junction between InAs and MgS₀.₃₇₅Te₀.₆₂₅, strained to GaSb (001) by ML-HSE06 + spin-orbit coupling (remark: this method failed a lab check) -> valence band offset of the first layer with respect to the second layer 0.8 eV
KI(110) [Fm3̄m]/Rb₂S(111) [Fm3̄m] stack by ML-r2SCAN+rVV10 with HSE06 band edges -> valence band offset of the film with respect to the substrate -1.6 eV
K₂Na₂IrO₄ (space group C2/m), (113̄) face by ML-DFT (r2SCAN) -> E_surf 0.5 J/m^2
amorphous P52Nb30Sn18 oxide by ML-r2SCAN+rVV10 (remark: a learned potential made the glass) -> formation energy per atom (E_form) -2.4 eV/atom
Mg(0001)/1L PtTe₂ junction by ML-r2SCAN+rVV10 with HSE06 band edges (remark: this method failed a lab check) -> Schottky barrier height for electrons 0.8 eV
Ti-terminated 211 MAX-type Ti₂AlC(0001)/Ag(001) interface by ML-r2SCAN+rVV10 (remark: this method failed a lab check) -> work of separation 3.3 J/m^2
amorphous Ge-Se-Si (38 at.% Se and 13 at.% Si, balance Ge) by ML-r2SCAN+D3 (remark: a learned potential made the glass) -> formation energy per atom (ΔEf) -0.1 eV/atom
Nb₂In (space group I4/mmm) by ML-DFT (r2SCAN) -> rigidity modulus 59 GPa